Machine-learning estimates, not calculations

| crystal | case | method | remark | result |
|---|---|---|---|---|
| GeO2 | Cr interstitial, q = +3, rutile | ML-HSE06 | - | rate-limiting migration barrier 1.78 eV |
| diamond-cubic Ge | interstitial C atom as a nearest neighbour of an extra Na atom between lattice sites | surrogate HSE06 | shallow levels aren't counted | +1/0 charge-state transition energy above the VBM 0.41 eV |
| zircon, ZrSiO4 | Ga on Zr's site next to Zn on Zr's site | surrogate HSE06 | - | binding energy of the pair in charge state -1 0.56 eV |
| 2H-WS2 | Ga on W's site next to Hf on W's site | ML-predicted HSE06 | - | binding energy for Ga_W(-1) + Hf_W(-1) → Ga_W–Hf_W(-2) -0.03 eV |